tetragonal In2 Se1 Si1 (I4̄2d, tetragonal) by ML-r2SCAN+rVV10 (remark: without LO-TO splitting) -> top optical phonon 366 cm⁻¹
orthorhombic Cu1 F7 Ge1 Zn1 (Pnma, orthorhombic) by ML-r2SCAN (remark: without LO-TO splitting) -> top optical phonon 652 cm⁻¹
trigonal Ba1 O6 P1 Sb1 (P3̄1c, trigonal) by ML-r2SCAN (remark: without LO-TO splitting) -> top optical phonon 834 cm⁻¹
rhombohedral In1 Sb1 Se2 (R3̄m, rhombohedral) by ML-r2SCAN+rVV10 (remark: without LO-TO splitting) -> top optical phonon 151 cm⁻¹
monoclinic O8 Ru2 V1 (C2/m, monoclinic) by ML-r2SCAN (remark: without LO-TO splitting) -> top optical phonon 909 cm⁻¹
monoclinic Mg1 O8 V3 (C2/m, monoclinic) by ML-r2SCAN+U (remark: without LO-TO splitting) -> top optical phonon 1007 cm⁻¹
Rb2PdSb2 (Cmcm) by ML-r2SCAN+rVV10 (remark: without LO-TO splitting) -> top optical phonon 219 cm⁻¹
cubic Cd4 S3 Se1 (P4̄3m, cubic) by ML-r2SCAN+rVV10 (remark: without LO-TO splitting) -> top optical phonon 276 cm⁻¹
cubic Cs2 Pt1 Se12 (P2₁3, cubic) by ML-r2SCAN+rVV10 (remark: without LO-TO splitting) -> top optical phonon 265 cm⁻¹
cubic Ac3 N12 P3 W2 (Ia3̄d, cubic) by ML-r2SCAN (remark: without LO-TO splitting) -> top optical phonon 970 cm⁻¹
monoclinic O6 Pd2 Ti1 (P2/m, monoclinic) by ML-r2SCAN (remark: without LO-TO splitting) -> top optical phonon 728 cm⁻¹
monoclinic Cd1 Cs1 In3 Rh2 S9 (C2, monoclinic) by ML-r2SCAN+rVV10 (remark: without LO-TO splitting) -> top optical phonon 356 cm⁻¹
monoclinic Hg1 Li2 Se2 Si1 Te2 (C2, monoclinic) by ML-r2SCAN+rVV10 (remark: without LO-TO splitting) -> top optical phonon 446 cm⁻¹
orthorhombic Pt5 S6 Se3 Zn4 (Fmm2, orthorhombic) by ML-r2SCAN+rVV10 (remark: without LO-TO splitting) -> top optical phonon 389 cm⁻¹
orthorhombic Cd1 Hg1 Te2 (Pmn2₁, orthorhombic) by ML-r2SCAN+rVV10 (remark: without LO-TO splitting) -> top optical phonon 152 cm⁻¹
monoclinic F1 Na2 O3 P1 (C2/c, monoclinic) by ML-r2SCAN (remark: without LO-TO splitting) -> top optical phonon 1198 cm⁻¹